Estimates, from a fitted model

Columns: ML-estimated ε_0; ML-estimated compression modulus [GPa]; ML-estimated Debye characteristic temperature [K]
CsAlV2O7 (P21/c, #14), 8 49.1 378
LaGdO3, 28 135 384
AgTiSbO5, 23 131 396
Cd(BrO3)2, 7.6 25.4 228
Ba2HoNbCe0.0162Nd0.0018O6.036, 40 147 437
fluorosilane, 3.7 5.9 227
Na0.95Ag1.05MoO4, 8 61 262
Ni2EuNbO6, 19 162 437